# Predictions of a model fitted to DFT for real and hypothetical materials (not calculations)

In(101)–LiYF4(112) (scheelite type) interface | ML-r²SCAN+rVV10 with HSE06 band edges | electron injection barrier 3.64 eV
Zn(0001) on Sr-ended SrSnO3(010) (orthorhombic perovskite structure) | ML-r²SCAN+rVV10 with HSE06 band edges | electron injection barrier 0.42 eV
Ni(111)–ZnO(10−10) (wurtzite type) interface | ML-r²SCAN+rVV10 with HSE06 band edges | electron injection barrier 0.28 eV
Au(111) on WO3(−101) (monoclinic tungsten trioxide structure) | ML-r²SCAN+rVV10 with HSE06 band edges | electron injection barrier 0.15 eV
Pt(001)–Ca-ended CaTiO3(010) (orthorhombic perovskite type) interface | ML-r²SCAN+rVV10 with HSE06 band edges | electron injection barrier 1.53 eV
Zr(0001)–HfGeO4(001) (scheelite type) interface | ML-r²SCAN+rVV10 with HSE06 band edges | electron injection barrier 1.67 eV
Y(0001)–La2SiO5(−101) (X1 oxyorthosilicate type) interface | ML-r²SCAN+rVV10 with HSE06 band edges | electron injection barrier 1.44 eV
RuAl(110)–SrSnO3(001) (orthorhombic perovskite type) interface | ML-r²SCAN+rVV10 with HSE06 band edges | electron injection barrier 0.13 eV